Neural-network predictions (not simulated directly):

| compound | space group | theory | result |
|---|---|---|---|
| Be1 Cu1 Ga1 Se3 | Cm, no. 8 | ML-r2SCAN | hydrostatic piezoelectric strain coefficient (magnitude) 0.5 pC/N |
| Al8 Cu3 Rh1 | P4/mmm, no. 123 | ML-r2SCAN | smallest intraband plasma frequency 4.4 eV |